Estimates, from a fitted model

# ML-estimated band gap energy [electron volts]; ML-estimated heat of formation [eV atom⁻¹]; ML-estimated thermal conductivity κ [W/(cm K)]; ML-estimated point of fusion [kelvins]; ML-estimated hardness [GPa]
orthorhombic Na2SnAs2 (Ibam), 1.06, -0.41, 0.0164, 890, 1.83
In0.91Ga0.09N, 1.10, -0.14, 0.339, 1600, 8.3
Ga5Se8, 2.16, -0.84, 0.0216, 1300, 3.77
CuBi0.33Ga0.67Te2, 0.66, -0.30, 0.0156, 970, 1.90
K0.92Ag0.08LaTa2O7, 3.71, -3.18, 0.0186, 1900, 7.3
FeLiS2, 1.19, -0.92, 0.077, 1200, 1.46
GaSb0.02P0.98, 2.18, -0.50, 0.451, 1600, 8.9
Zn2Sb4WSeS9, 1.56, -0.47, 0.0097, 930, 1.32
Li0.5Ge0.7Sn0.3Pb1.75S4, 1.92, -0.60, 0.0058, 1000, 1.36
K0.75Rb0.25Ce2AgS4, 1.94, -1.88, 0.0111, 1600, 2.09
NdCrN2, 0.86, -1.20, 0.056, 2200, 14.2
Bi9S6Cl0.15O7.35, 1.49, -0.90, 0.0105, 1100, 1.55
BaAg8Se5, 0.65, -0.46, 0.00226, 1200, 0.66
Ag2CdSnS4, 1.82, -0.43, 0.0097, 1200, 1.59
ErAg3O3, 2.06, -1.49, 0.0120, 1300, 2.81
GeH4Cl4O2, 5.33, -1.05, 0.0120, 330, 0.87
Ta2PdO6, 2.14, -2.54, 0.070, 2000, 9.9
La0.07Tb0.93TaO4, 4.73, -3.55, 0.0244, 2200, 5.6
BaZr0.999Nb0.001O3, 4.81, -3.70, 0.075, 3000, 8.7
CsPbBr1.46Cl1.54, 2.61, -1.55, 0.00356, 790, 0.449
Bi2Te1.1Se1.9, 0.24, -0.24, 0.0102, 930, 1.13
Na2In4SiTe6S3, 1.88, -0.62, 0.0063, 910, 1.73
Zn0.92S0.95Ga0.05Sb0.08, 2.85, -0.96, 0.0447, 1600, 2.86
Cd0.9Zn0.1In4P4S, 1.42, -0.42, 0.071, 1300, 4.01
PbN7Br3, 3.03, 0.22, 0.0119, 480, 1.08
In4Se2.1S0.9, 0.72, -0.49, 0.0075, 900, 1.43
Li4IrRuO6, 0.35, -1.68, 0.0394, 1300, 7.1
Li3CaMnC3, 1.20, -0.16, 0.070, 1300, 5.2
orthorhombic Ba2GeSe3.96O0.04 (Pnma), 2.16, -1.57, 0.0076, 1400, 1.84
Cs4S0.06Te2.94CaF12, 3.69, -2.62, 0.0056, 820, 1.44
SVP, 0.38, -0.85, 0.062, 1500, 7.4
BaZnS0.2Se0.8O, 3.04, -2.05, 0.0143, 1500, 3.06